# Neural-network predictions for materials that may not exist

Mg3Zr7VSiO21 (P21/c) | ML-r2SCAN+U+rVV10 | predicted band gap E_g 1.70 eV
Zr4CO (P21/c) | ML-DFT-PBEsol | bulk modulus K 163 GPa
In0.25Ga0.75Sb/Zn0.3125Mg0.6875S on GaAs(001) | ML-HSE06 with spin–orbit coupling (remark: this method failed a lab check) | E_v(In0.25Ga0.75Sb) - E_v(Zn0.3125Mg0.6875S) 2.54 eV
ScMn6Sn2Ge4 (R3) | ML-DFT (r2SCAN) | predicted band gap E_g 0.00 eV
P-62m TaN(10-10) on R-3 SbI3(0001) | ML-r2SCAN+rVV10 (remark: this method failed a lab check) | work of separation 1.46 J/m²
orthorhombic ThSr2O4 (#55) | ML-hybrid DFT (HSE06) | shear modulus 51 GPa
AlGaAs (25% Al)/SiGe (84.375% Ge) (substrate: InP(001)) | ML-HSE06 with spin–orbit coupling (remark: this method failed a lab check) | E_v(Al0.25Ga0.75As) - E_v(Si0.15625Ge0.84375) -0.56 eV
rhombohedral Cd6Te4Mo2Se7(3-2-18) surface (#146), from the bulk band edges | ML-DFT (r2SCAN) | ionisation energy 5.38 eV